Approximate values: calculated results with some random noise added.

The approximate PBE0 functional places the E(2+/+) - E_VBM for Ga_Zr-Hf_Zr in monoclinic zirconium dioxide (remark: the host may rearrange around Ga_Zr–Hf_Zr(+1); the host may rearrange around Ga_Zr–Hf_Zr(+2)) at 1.10 eV.
Our approximate PBE0 estimate of the E(0/−) - E_VBM for N_O-V_O in quartz-type germania (remark: N_O–v_O(0) has rearranged away from the named sites; N_O–v_O(-1) has rearranged away from the named sites) is 4.2 eV.
Question: For W_Hf-Zr_Hf in monoclinic hafnia, what is the E(0/−) - E_VBM in approximate r²SCAN? Answer: 4.7 eV.
For reference, the approximate PBE0 E(−/3−) - E_VBM for Ca_Hf-Cu_i in monoclinic hafnia (P2_1/c) is about 5.3 eV.
Approximate r²SCAN E(2+/+) - E_VBM for V_O in MgO (magnesia) (Fm-3m): 1.96 eV.
The entry for a vacancy of In next to a vacancy of O in bixbyite In2O3 (Ia-3) (remark: the host may rearrange around v_In–v_O(+2)) records the approximate PBE0 E(2+/−) - E_VBM as about 1.6 eV.
Approximate HSE puts the E(−/3−) - E_VBM for C_Al-Ti_Al in α-aluminum oxide (remark: C_Al–Ti_Al(-1) has rearranged away from the named sites; C_Al–Ti_Al(-3) has rearranged away from the named sites) at about 6.53 eV.
Estimated E(0/−) - E_VBM for Cl_C-H_i in 4H-silicon carbide (approximate r²SCAN): about 2.96 eV.
In this work, the E(0/−) - E_VBM for V_Si in 4H-silicon carbide (remark: v_Si can rearrange into a lower defect) at the approximate r²SCAN level is 1.2 eV.
In the approximate r²SCAN description of Pt on Si's site next to interstitial F in diamond cubic Si (Fd-3m), the E(+/0) - E_VBM is 0.7 eV.
